Approximate values: calculated results with some random noise added.

For the valence offset (film less substrate) of Ba₂PCl(0001) on top of InTaO₄(010), approximate r2SCAN+rVV10 with HSE06 band edges yields 3.9 eV.
Here the transition level above valence band (0/-1) for a Ga–Au defect pair (Ga_Si–Au_Si) in Si is given by approximate r²SCAN as about 0.6 eV.
Approximate r²SCAN puts the solute-vacancy binding energy (positive if they attract) for diffusion of W-site Cr via W vacancies in W (remark: The final single points moved r2SCAN's barrier by +0.25 eV, so it depends on the k-points, or on which electronic state a run finds) at about 0.02 eV.
Turning to monoclinic BiVO₄(010) on top of rhombohedral LaAlO₃(01-12), the approximate r2SCAN+rVV10 with HSE06 band edges valence offset (film less substrate) amounts to about 0.08 eV.
In the approximate r²SCAN description of B incorporated on Ga or In sites at the In₀.₂₅Ga₀.₇₅N/GaN(0001) heterojunction interface (impurity sheet density 0.71×10¹⁴ cm⁻²), the segregation energy (from the interior of In0.25Ga0.75N) is 0.13 eV.
In the case of a Si–Al defect pair (Si_In–Al_In) in cubic In₂O₃, the binding energy (positive if they attract) (Al_In(+1) + Si_In(+1) → Al_In–Si_In(+2)) from approximate PBE0 is 0.3 eV.
